ML estimates for real and hypothetical materials:

CaAg/AlGaN$_{2}$(10$\bar{1}$0) / ML-r²SCAN with HSE06 band edges (remark: this method failed a lab check) / electron Schottky barrier: 1.95 eV
CuSe$_{2}$/InAs(001) / ML-r²SCAN with HSE06 band edges (remark: this method failed a lab check) / electron Schottky barrier: -0.37 eV
VGe$_{2}$/4H-SiC(000$\bar{1}$) / ML-r²SCAN with HSE06 band edges (remark: this method failed a lab check) / electron Schottky barrier: 1.85 eV
Zr2Si on N-terminated diamond(001) / ML-r²SCAN with HSE06 band edges (remark: this method failed a lab check) / electron Schottky barrier: 3.47 eV
RhAs/H-terminated diamond(110) / ML-r²SCAN with HSE06 band edges (remark: this method failed a lab check) / electron Schottky barrier: 4.91 eV
ZrRu/AlGaN$_{2}$(10$\bar{1}$0) / ML-r²SCAN with HSE06 band edges (remark: this method failed a lab check) / electron Schottky barrier: 1.44 eV
Ti$_{2}$Pd$_{3}$/AlN(0001) / ML-r²SCAN with HSE06 band edges (remark: this method failed a lab check) / electron Schottky barrier: 2.88 eV
LaPt$_{5}$/Si(001) / ML-r²SCAN with HSE06 band edges (remark: this method failed a lab check) / electron Schottky barrier: 0.62 eV